# Properties predicted by machine learning for real and hypothetical materials

ML-r2SCAN run on intermetallic Zn7In2Ga2 (C2/m) finished: resistivity times mean free path = 11 ×10⁻¹⁶ Ω m²
ML-r2SCAN run on intermetallic Zr2Cu2Mg (Cmmm) finished: resistivity times mean free path = 13 ×10⁻¹⁶ Ω m²